formula & symmetry & case & method & remark & result \\
\hline
amorphous Si–Ti–O (32 at.% Si, 1.3 at.% Ti and 66.7 at.% O) & - & - & ML-DFT-r2SCAN & a learned potential made the glass & estimated E$_{gap}$ (incl. tail states) 4.41 eV \\
CaMgSi & Pnma & Li on Mg's site & ML-DD-RSH-CAM & further charges may be stable & acceptor ionization energy (0/1−) 0.00 eV \\
trigonal Y$_{3}$Ge$_{6}$Bi$_{2}$Se$_{4}$ & P3m1, No. 156 & - & ML-rev-vdW-DF2 & - & estimated band gap 0.00 eV \\
B2AlC3 & Cmmm & C vacancy & ML-DD-RSH-CAM & further charges may be stable & E(1+/0) - E$_{VBM}$ 0.83 eV \\